Surrogate-model predictions

Crystal, Functional, Remark, Work of separation [J/m2]
Pm-3m LuMg(100) on P3121 GeO2(01-11), ML-estimated r2SCAN+rVV10, this method failed a lab check: work of separation, 4.1
Ir2Si(100)/bcc tungsten(110), ML-estimated r2SCAN+rVV10, -, 5.49
niobium ditelluride (20-1)/Sr3SiO(100), ML-estimated r2SCAN+rVV10, this method failed a lab check: work of separation, 1.03
tantalum disulfide (0001)/gallium antimonide (100), ML-estimated r2SCAN+rVV10, this method failed a lab check: work of separation, 0.6
ruthenium aluminide (111)/molybdenum monocarbide (10-10), ML-estimated r2SCAN+rVV10, -, 4.83
yttrium monosilicide (010)/Pt2Te3(0001), ML-estimated r2SCAN+rVV10, -, 1.33
cobalt aluminide (110)/yttrium diboride (10−11) (aluminium diboride structure) interface, ML-estimated r2SCAN+rVV10, "this method has passed no lab check, and failed one on pairs that react", 3.03
platinum monogermanide (001)/terbium monotelluride (100), ML-estimated r2SCAN+rVV10, -, 1.41
Fm-3m Cs2ZrCl6(100) on R-3c LaAlO3(01-12), ML-estimated r2SCAN+rVV10, -, 0.63
palladium(110)/TiIr3(100), ML-estimated r2SCAN+rVV10, -, 4.67
Pnma CoB(001) on R-3m TlBiTe2(0001), ML-estimated r2SCAN+rVV10, this method failed a lab check: work of separation, 0.9
magnesium dititanate (001)/rhombohedral alumina(01-12), ML-estimated r2SCAN+rVV10, -, 1.84